{"compound": "CsLi2ErB5O10", "space_group": "C2", "method": "ML-DFT-r2SCAN", "modulus of rigidity [GPa]": 25.4}
{"compound": "SrCa3Cu2O6", "space_group": "Cm", "method": "ML-DFT-r2SCAN", "modulus of rigidity [GPa]": 65}
{"compound": "NaCd14In", "space_group": "Amm2", "method": "ML-DFT-r2SCAN", "modulus of rigidity [GPa]": 12.9}
{"compound": "Cs2Ga2Te3S", "space_group": "C2", "method": "ML-r2SCAN+rVV10", "modulus of rigidity [GPa]": 7.9}
{"compound": "CaCdSe2", "space_group": "P6_3/mmc", "method": "ML-r2SCAN+rVV10", "modulus of rigidity [GPa]": 26.4}
{"compound": "Ta17Ga3B12", "space_group": "I4/mcm", "method": "ML-DFT-r2SCAN", "modulus of rigidity [GPa]": 178}
{"compound": "Be8Lu", "space_group": "I4/mmm", "method": "ML-DFT-r2SCAN", "modulus of rigidity [GPa]": 86}
{"compound": "WGa2", "space_group": "Pmm2", "method": "ML-DFT-r2SCAN", "modulus of rigidity [GPa]": 103}
{"compound": "Sc3MgAg4", "space_group": "R-3m", "method": "ML-DFT-r2SCAN", "modulus of rigidity [GPa]": 31.4}
{"compound": "GeTaSe4", "space_group": "C2/m", "method": "ML-r2SCAN+rVV10", "modulus of rigidity [GPa]": 22.9}
{"compound": "Ag2SeS", "space_group": "Cm", "method": "ML-DFT-r2SCAN", "modulus of rigidity [GPa]": 9.7}
{"compound": "Pb2V5Al12", "space_group": "P2/c", "method": "ML-r2SCAN+U", "modulus of rigidity [GPa]": 58}
{"compound": "Bi2AsSe3", "space_group": "P-3m1", "method": "ML-r2SCAN+D4", "modulus of rigidity [GPa]": 18.7}
{"compound": "Y2CoC4", "space_group": "C2/m", "method": "ML-r2SCAN+rVV10", "modulus of rigidity [GPa]": 66}
{"compound": "Li3Co3SnTe7", "space_group": "P-3m1", "method": "ML-r2SCAN+D4", "modulus of rigidity [GPa]": 29.0}
{"compound": "CuPb3Bi", "space_group": "P42/mnm", "method": "ML-DFT-r2SCAN", "modulus of rigidity [GPa]": 11.1}